{"formula": "tetragonal LaPd2As2", "sg": "P4/nmm, No. 129", "xc": "ML-DFT (r2SCAN)", "free-carrier plasma frequency [eV]": 3.74}
{"formula": "trigonal Y20Cu5Pd3Pt2", "sg": "P-3m1, No. 164", "xc": "ML-DFT (r2SCAN)", "free-carrier plasma frequency [eV]": 1.69}
{"formula": "Y2Zn3", "sg": "Fdd2", "xc": "ML-DFT (r2SCAN)", "free-carrier plasma frequency [eV]": 2.77}
{"formula": "orthorhombic Bi4Ti9O18", "sg": "Pmmm, No. 47", "xc": "ML-DFT (r2SCAN)", "free-carrier plasma frequency [eV]": 2.49}
{"formula": "rhombohedral nickel(II) selenide", "sg": "R-3m, No. 166", "xc": "ML-r2SCAN+rVV10", "free-carrier plasma frequency [eV]": 4.50}
{"formula": "Rh2GaB2", "sg": "I4/mmm", "xc": "ML-DFT (r2SCAN)", "free-carrier plasma frequency [eV]": 4.50}
{"formula": "MnIr2Ta8", "sg": "Immm", "xc": "ML-DFT (r2SCAN)", "free-carrier plasma frequency [eV]": 3.55}
{"formula": "orthorhombic BaRh2Ga2", "sg": "Fmmm, No. 69", "xc": "ML-DFT (r2SCAN)", "free-carrier plasma frequency [eV]": 1.36}
{"formula": "rhombohedral MgPd4Pt3", "sg": "R3m, No. 160", "xc": "ML-DFT (r2SCAN)", "free-carrier plasma frequency [eV]": 4.84}
{"formula": "GeW6O18", "sg": "Amm2", "xc": "ML-r2SCAN+U", "free-carrier plasma frequency [eV]": 2.94}
{"formula": "orthorhombic LaCuPF", "sg": "Cmc21, No. 36", "xc": "ML-DFT (r2SCAN)", "free-carrier plasma frequency [eV]": 0.59}
{"formula": "CaPt6Cu2", "sg": "Pmma", "xc": "ML-DFT (r2SCAN)", "plasma energy ħω_p (r2SCAN) [eV]": 3.71}